Estimates from a network trained on simulations (not first-principles results).

Formula; Symmetry; Case; Functional; Remark; Result
GaO(NH2); Pmm2; C substitutional on N, at the chemical potential limit most favorable to the defect; ML-r2SCAN with HSE06 band edges; further charges may be stable; formation energy with Fermi level in mid gap 2.45 eV
OsZr on a-Al2O3; -; -; ML-r2SCAN; a learned potential made the glass; unrelaxed work of separation 3.02 J/m²
amorphous Si20As19Se61; -; -; an ML model of a learned potential; -; density 3.48 g/cm³
bilayer HfTeS4; -; -; ML-r2SCAN+rVV10; this method failed a lab check; work of separation 0.256 J/m²